Surrogate-model predictions

formula  symmetry  case  method  remark  result
alpha-aluminum oxide  R-3c  defect pair of a Si dopant on an Al site and a Fe dopant on an Al site  surrogate HSE06  shallow levels aren't counted  (-3/-2) defect level below the bottom of the conduction band 0.34 eV
tetragonal SrTiO3  I4/mcm  Ag on Sr's site next to Ti on Sr's site  ML-HSE06  shallow levels aren't counted  (+2/+3) defect level below the bottom of the conduction band 2.95 eV
wurtzite AlN  P63mc  Si on Al's site next to interstitial C  ML-HSE06  shallow levels aren't counted  (-1/0) defect level below the bottom of the conduction band 2.28 eV
cubic Y2O3  Ia-3  Fe on Y's site next to P on O's site  ML-predicted HSE06  shallow levels aren't counted  (-2/-1) defect level below the bottom of the conduction band 1.98 eV
monoclinic hafnia  -  defect pair of Co at an interstitial site and a Zr dopant on a Hf site  estimated HSE06  shallow levels aren't counted  (-1/0) defect level below the bottom of the conduction band 0.68 eV
2H-tungsten diselenide  P63/mmc  defect pair of a Se interstitial and H at an interstitial site  surrogate HSE06  shallow levels aren't counted  (0/+1) defect level below the bottom of the conduction band 0.31 eV
silicon (Si)  -  defect pair of N at an interstitial site and Fe at an interstitial site  estimated HSE06  shallow levels aren't counted  (0/+1) defect level below the bottom of the conduction band 0.59 eV
α-quartz silica  -  defect pair of an Y dopant on a Si site and a Be dopant on a Si site  ML-HSE06  shallow levels aren't counted  (-2/-1) defect level below the bottom of the conduction band 4.05 eV